{"compound": "Bi2Te2S", "space_group": "R-3m", "system": "arsenic at the sulfur position", "method": "ML-r2SCAN+rVV10 with HSE06 band edges", "remark": "further charges may be stable", "ε(0/−) − E_v [eV]": 0.01}